These calculated values have been blurred a little, so none is exact

N hopping via vacancies in SiC in P63mc (4H, on C's site, paired with a vacancy of C, charge -1) was studied in approximate r2SCAN, where its migration barrier (within the (0 0 1) plane) equals 4.01 eV.
Within approximate HSE06, In at a Hf site beside Al at a Hf site in monoclinic HfO2 in P21/c (remark: the host may rearrange around Al_Hf–In_Hf(0)) is found to have a charge transition level (0/-2) below the conduction band minimum of 3.9 eV.
A nearest-neighbor pair of the N vacancy and In on the Ga site in wurtzite GaN was studied in approximate HSE06, where its binding energy (positive if they attract) (In_Ga(0) + v_N(+1) → In_Ga–v_N(+1)) equals 0.94 eV.